{"compound": "Sc2HfPd5B2", "space_group": "P4/mbm, tetragonal", "method": "ML-r2SCAN", "lowest Drude plasma frequency [eV]": 2.85}